Machine-learning estimates, not calculations

1. In2O3 in Ia-3, no. 206, Ga hopping between interstitial positions, bixbyite, q = +1: estimated DFT (r2SCAN) migration barrier 1.25 eV
2. GaP, Co hopping between interstitial positions, q = +1: estimated DFT (r2SCAN) migration barrier 0.64 eV
3. MgO, Ge hopping between interstitial positions, q = +4: estimated DFT (r2SCAN) migration barrier 2.44 eV
4. CSi in F-43m, no. 216, vacancy-mediated vanadium diffusion on the C sublattice, 3C, q = +1: ML-predicted DFT (r2SCAN) migration barrier 4.48 eV
5. TeZn, Pd hopping between interstitial positions, q = 0: estimated DFT (r2SCAN) migration barrier 0.44 eV
6. GaN in P63mc, Fe migration by the vacancy mechanism, wurtzite, on Ga's site, paired with a vacancy of Ga, charge +2: estimated DFT (r2SCAN) migration barrier 2.81 eV
7. Ga2O3 in C2/m, Nb migration by the vacancy mechanism, β-phase, on Ga's site, paired with a vacancy of Ga, charge -1: ML-DFT (r2SCAN) migration barrier 2.74 eV
8. Sc2O3 in Ia-3, Cl migration by the vacancy mechanism, bixbyite, on O's site, paired with a vacancy of O, charge +1: ML-DFT (r2SCAN) migration barrier 2.97 eV
9. ordered In0.5Ga0.5As in P-4m2, no. 115, Mo hopping between interstitial positions, ordered zinc-blende, q = +4: ML-predicted DFT (r2SCAN) migration barrier 1.38 eV
10. GeO2 in P42/mnm, no. 136, vanadium hopping between interstitial positions, rutile, q = 0: estimated hybrid DFT (HSE06) migration barrier 0.84 eV
11. Al2O3 in R-3c, no. 167, As hopping between interstitial positions, corundum, q = +1: ML-DFT (r2SCAN) migration barrier 2.15 eV
12. O3Y2 in Ia-3, no. 206, Si hopping between interstitial positions, bixbyite, q = -2: ML-predicted hybrid DFT (HSE06) migration barrier 1.6 eV